{"formula": "rhombohedral lanthanum aluminate (0001) on a trigonal germanium dioxide (10-10) substrate", "xc": "ML-r2SCAN+rVV10", "remark": "this method failed a lab check", "ideal work of separation (W_sep) [J/m2]": 2.36}